Estimates for ideal, clean interfaces

ML-predicted r2SCAN+rVV10 gives NiSi2 (111) on a Co2AlSi2 (11-20) substrate a separation work of 2.56 J/m2.